Estimated by a model fitted to DFT

estimated r2SCAN+rVV10 run on Fm-3m BaS (100) on P-3m1 ZrS2 (0001) finished: work of separation W_sep = 0.42 J/m^2
estimated r2SCAN+rVV10 run on I4/mmm SrGa4(112) on P-3m1 Ag2F(01-11) finished: work of separation W_sep = 1.64 J/m^2
estimated r2SCAN+rVV10 run on P63/mmc Ti3AlC2(0001) on Fd-3m Pd13Te3(111) finished: work of separation W_sep = 4.67 J/m^2
estimated r2SCAN+rVV10 run on P213 RhSi (100) on R-3m KLaTe2 (10-14) (remark: this method failed a lab check: work of separation) finished: work of separation W_sep = 1.17 J/m^2
estimated r2SCAN+rVV10 run on P3221 SiO2 (10-11) on Pm-3m Ca3SnO (110) finished: work of separation W_sep = 2.79 J/m^2
estimated r2SCAN+rVV10 run on Fm-3m Ag (111) on Cmcm InI (010) (remark: this method failed a lab check: work of separation) finished: work of separation W_sep = 0.73 J/m^2
estimated r2SCAN+rVV10 run on P-6m2 TaN (11-20) on P-3m1 BaMg2Bi2 (0001) (remark: this method failed a lab check: work of separation) finished: work of separation W_sep = 2.21 J/m^2
estimated r2SCAN+rVV10 run on Pm-3m BaNbO3 (110) on P63/mmc WSe2 (0001) (remark: this method failed a lab check: work of separation) finished: work of separation W_sep = 0.46 J/m^2
estimated r2SCAN+rVV10 run on I4/mmm MoSi2 (110) on Fm-3m ZrC (100) finished: work of separation W_sep = 2.58 J/m^2
estimated r2SCAN+rVV10 run on Fm-3m Rh (111) on C2/c SrAl4O7 (100) (remark: this method failed a lab check: work of separation) finished: work of separation W_sep = 1.01 J/m^2
estimated r2SCAN+rVV10 run on Fd-3m LiGa(110) on P63/mmc Dy(0001) finished: work of separation W_sep = 1.95 J/m^2
estimated r2SCAN+rVV10 run on P-3m1 Sb2Te (0001) on Pm-3m TiIr3 (110) finished: work of separation W_sep = 3.12 J/m^2
estimated r2SCAN+rVV10 run on Pm-3m NbO (100) on P63/mmc Pt2B (0001) finished: work of separation W_sep = 4.22 J/m^2
estimated r2SCAN+rVV10 run on Pm-3m TiTc(100) on Fm-3m Co2MnSn(111) finished: work of separation W_sep = 5.31 J/m^2
estimated r2SCAN+rVV10 run on TiN (001)/Ti-terminated orthorhombic perovskite-structured CaTiO3 (010) stack (remark: this method failed a lab check: a work of adhesion's change between two substrates) finished: work of separation W_sep = 2.15 J/m^2
estimated r2SCAN+rVV10 run on I41md TaAs (101) on Pm-3n V3Ge (111) finished: work of separation W_sep = 3.89 J/m^2
estimated r2SCAN+rVV10 run on P213 CoSi (100) on P43212 ZnP2 (001) (remark: this method failed a lab check: work of separation) finished: work of separation W_sep = 1.49 J/m^2
estimated r2SCAN+rVV10 run on P-3m1 Sb2Te (0001) on Pbam Y4C5 (010) finished: work of separation W_sep = 1.93 J/m^2
estimated r2SCAN+rVV10 run on RuAl (110)/δ-MoN-structured MoN (0001) stack (remark: this method has passed no lab check, and failed one on pairs that react) finished: work of separation W_sep = 3.49 J/m^2
estimated r2SCAN+rVV10 run on Pnma TiSi (001) on P21/m MoTe2 (001) finished: work of separation W_sep = 1.16 J/m^2
estimated r2SCAN+rVV10 run on Cmcm NiB (010) on R-3m Sb (0001) finished: work of separation W_sep = 1.14 J/m^2
estimated r2SCAN+rVV10 run on R-3m PtCoO2 (01-12) on I4/mcm Fe2B (101) finished: work of separation W_sep = 3.06 J/m^2
estimated r2SCAN+rVV10 run on I4/m Zr5Te4(110) on P63/mmc TiSe(10-10) finished: work of separation W_sep = 0.6 J/m^2
estimated r2SCAN+rVV10 run on Pnnm CuSe2 (010) on Pm-3m NdB6 (111) finished: work of separation W_sep = 1.05 J/m^2
estimated r2SCAN+rVV10 run on Fm-3m InTe (100) on Pnma YF3 (010) (remark: this method failed a lab check: work of separation) finished: work of separation W_sep = 0.33 J/m^2
estimated r2SCAN+rVV10 run on Pd (111)/Mo-terminated rhombohedral MoB2-structured MoB2 (0001) stack (remark: this method has passed no lab check, and failed one on pairs that react) finished: work of separation W_sep = 4.67 J/m^2
estimated r2SCAN+rVV10 run on P-6m2 NbN (10-12) on Pbcn Mo2C (101) finished: work of separation W_sep = 4.78 J/m^2
estimated r2SCAN+rVV10 run on Pm-3m LaPb3 (111) on Pm-3m TiTc (111) finished: work of separation W_sep = 2.48 J/m^2
estimated r2SCAN+rVV10 run on Fd-3m Si (100) on Pm-3m CsAu (100) finished: work of separation W_sep = 1.62 J/m^2
estimated r2SCAN+rVV10 run on Fm-3m NaCl (100) on P-1 HfZrO4 (101) [baddeleyite (-101)] finished: work of separation W_sep = 0.55 J/m^2
estimated r2SCAN+rVV10 run on Pm-3m Po (100) on P6/mmm LaZn5 (10-10) finished: work of separation W_sep = 1.72 J/m^2
estimated r2SCAN+rVV10 run on Fm-3m ErSb (100) on Pnma YCuS2 (100) (remark: this method failed a lab check: work of separation) finished: work of separation W_sep = 0.62 J/m^2